HfO2 covered by crystalline Ti3Mg, interfacial oxygen 7 nm⁻² by ML-DFT (r2SCAN) (remark: a learned potential made the glass; this method failed a lab check) -> effective work function 3.54 eV
SiO2 covered by BiTa by ML-DFT (r2SCAN) (remark: a learned potential made the glass; this method failed a lab check) -> effective work function 4.10 eV
Mo3Zn on amorphous HfO2 with 7 O/nm² between them by ML-DFT (r2SCAN) (remark: a learned potential made the glass; this method failed a lab check) -> effective work function 4.54 eV
ZrO2 covered by Re3Zr, interfacial oxygen 2 nm⁻² by ML-DFT (r2SCAN) (remark: a learned potential made the glass; this method failed a lab check) -> effective work function 3.92 eV
HfSiO4 covered by crystalline Hf3MoC4 by ML-DFT (r2SCAN) (remark: a learned potential made the glass; this method failed a lab check) -> effective work function 4.37 eV
SiO2 covered by Bi3Zn by ML-DFT (r2SCAN) (remark: a learned potential made the glass; this method failed a lab check) -> effective work function 4.07 eV
ZrO2 covered by crystalline Si3MoC4 by ML-DFT (r2SCAN) (remark: a learned potential made the glass; this method failed a lab check) -> effective work function 3.94 eV
CoPt on amorphous HfO2 by ML-DFT (r2SCAN) (remark: a learned potential made the glass; this method failed a lab check) -> effective work function 4.81 eV
largely disordered BeTa on amorphous ZrO2 by ML-DFT (r2SCAN) (remark: a learned potential made the glass; this method failed a lab check) -> effective work function 3.68 eV
ZrO2 covered by SbTa, interfacial oxygen 7 nm⁻² by ML-DFT (r2SCAN) (remark: a learned potential made the glass; this method failed a lab check) -> effective work function 4.52 eV
ZrO2 covered by Co3Zr, interfacial oxygen 2 nm⁻² by ML-DFT (r2SCAN) (remark: a learned potential made the glass; this method failed a lab check) -> effective work function 3.95 eV
HfSiO4 covered by crystalline Hf3Al by ML-DFT (r2SCAN) (remark: a learned potential made the glass; this method failed a lab check) -> effective work function 3.90 eV
HfSiO4 covered by Nb3Ir, interfacial oxygen 7 nm⁻² by ML-DFT (r2SCAN) (remark: a learned potential made the glass; this method failed a lab check) -> effective work function 4.57 eV
Al2O3 covered by Pt3Mo, interfacial oxygen 7 nm⁻² by ML-DFT (r2SCAN) (remark: a learned potential made the glass; this method failed a lab check) -> effective work function 6.29 eV
SiO2 covered by NbSc by ML-DFT (r2SCAN) (remark: a learned potential made the glass; this method failed a lab check) -> effective work function 3.37 eV
SiO2 covered by Nb3Al by ML-DFT (r2SCAN) (remark: a learned potential made the glass; this method failed a lab check) -> effective work function 3.98 eV